At the ML-DFT (r2SCAN) level, NpSn$_{3}$Ge$_{6}$Pb$_{2}$S$_{24}$ in No. 154 shows an ε$_{elec}$ from r2SCAN of 6.18. According to ML-DFT (r2SCAN), Ta$_{2}$SrF$_{12}$ in No. 1 has an elastic shear modulus of 8.4 GPa. At the ML-G0W0 with spin-orbit coupling level, Hg$_{4}$MgS$_{5}$ in No. 82 shows an estimated band gap of 1.03 eV. At the ML-DFT (r2SCAN) level, the (10-10) surface of Cu2NiC in P-3m1 shows a workfunction of 4.64 eV. At the ML-DFT (r2SCAN) level, Ag$_{3}$Ni$_{16}$CuZr$_{4}$ in No. 10 shows an electrical resistivity at 300 K of 26.0 μΩ-cm. At the ML-DFT (r2SCAN) level, ScLuCs$_{2}$Si$_{2}$Se$_{8}$ in No. 1 shows a bulk modulus B of 20.7 GPa. According to ML-r²SCAN+rVV10 with HSE06 band edges, Br on S's site in Li2Cu4S3 in C2/m (remark: further charges may be stable) has a (-/0) CTL above the VBM of 0.91 eV. At the ML-r²SCAN+rVV10 with HSE06 band edges level, a film of bismuth vanadate (010) (C2/c) on silver indium oxide (01$\bar{1}$2) (R$\bar{3}$m) shows a valence band offset E$_{v}$(BiVO$_{4}$) − E$_{v}$(AgInO$_{2}$) of -0.88 eV.